Surrogate-model predictions

Fddd TiGe2(111)/P63/mmc AlTi4N3(0001) stack by ML-predicted r2SCAN+rVV10 → work of separation 3.84 J/m²
R-3 BaSnF6(01-12) on P2/c YTaO4(001) by ML-predicted r2SCAN+rVV10 → work of separation 0.92 J/m²
Ta(110) on Ti-ended PbTiO3(100) (tetragonal perovskite structure) by ML-predicted r2SCAN+rVV10 (remark: this method failed a lab check: a work of adhesion's change between two substrates) → work of separation 2.69 J/m²
Sb(0001)/MoSi-terminated Mo3Si(001) by ML-predicted r2SCAN+rVV10 (remark: this method has passed no lab check, and failed one on pairs that react) → work of separation 1.52 J/m²
I4/mmm NbGa3(001)/Pnnm NiSb2(010) stack by ML-predicted r2SCAN+rVV10 → work of separation 1.83 J/m²
Pm-3m ZrIr3(111)/Fm-3m PbF2(111) stack by ML-predicted r2SCAN+rVV10 (remark: this method failed a lab check: work of separation) → work of separation 1.31 J/m²
Ni(111) on TiSi(001) (FeB structure) by ML-predicted r2SCAN+rVV10 (remark: this method has passed no lab check, and failed one on pairs that react) → work of separation 3.85 J/m²
P-3m1 Ge2As2Te5(0001)/Fm-3m Cs2ZrCl6(111) stack by ML-predicted r2SCAN+rVV10 → work of separation 0.23 J/m²
Pnma ZrPtGe(100)/Fm-3m Co(100) stack by ML-predicted r2SCAN+rVV10 → work of separation 3.73 J/m²
Pnma Fe3C(110) on Im-3m Li(110) by ML-predicted r2SCAN+rVV10 → work of separation 1.94 J/m²
I4/mcm Co2B(101)/I222 Ag2BaSnS4(010) stack by ML-predicted r2SCAN+rVV10 (remark: this method failed a lab check: work of separation) → work of separation 1.59 J/m²
I4/mcm Ir3Si(001)/P63/m Nb3Te4(10-10) stack by ML-predicted r2SCAN+rVV10 → work of separation 2.42 J/m²
Im-3m Na(110) on P63/mmc WB2(10-12) by ML-predicted r2SCAN+rVV10 → work of separation 1.53 J/m²
P-6m2 TaN(10-11)/Fm-3m Ni(100) stack by ML-predicted r2SCAN+rVV10 → work of separation 4.58 J/m²
Pm-3m TiIr3(100) on P-43m Cu3TaS4(100) by ML-predicted r2SCAN+rVV10 (remark: this method failed a lab check: work of separation) → work of separation 2.09 J/m²
Pnma PdSi(111)/P4/mcc TaTe4(100) stack by ML-predicted r2SCAN+rVV10 → work of separation 0.98 J/m²
R-3c Ni3C(01-12)/Pnma NdRhO3(001) stack by ML-predicted r2SCAN+rVV10 (remark: this method failed a lab check: work of separation) → work of separation 2.74 J/m²
Pm-3m BaNbO3(100)/P6/mmm ScB2(10-11) stack by ML-predicted r2SCAN+rVV10 → work of separation 2.33 J/m²
P63/mmc Zn(0001)/I4/mmm SnF4(001) stack by ML-predicted r2SCAN+rVV10 (remark: this method failed a lab check: work of separation) → work of separation 0.43 J/m²
Pm-3m Pd3Sn(100)/Fm-3m Ba2MgWO6(100) stack by ML-predicted r2SCAN+rVV10 (remark: this method failed a lab check: work of separation) → work of separation 1.62 J/m²
Pm-3m ScRh3(100)/P-3m1 Er2O2Se(0001) stack by ML-predicted r2SCAN+rVV10 (remark: this method failed a lab check: work of separation) → work of separation 1.98 J/m²
Mo(110) on MgF2(100) (rutile structure) by ML-predicted r2SCAN+rVV10 (remark: this method failed a lab check: a work of adhesion's change between two substrates) → work of separation 0.62 J/m²
Fm-3m SrS(100) on Fm-3m K2PtCl6(100) by ML-predicted r2SCAN+rVV10 → work of separation 0.25 J/m²
P6/mmm NbB2(11-20)/I4/mcm Mo5Ge3(101) stack by ML-predicted r2SCAN+rVV10 → work of separation 4 J/m²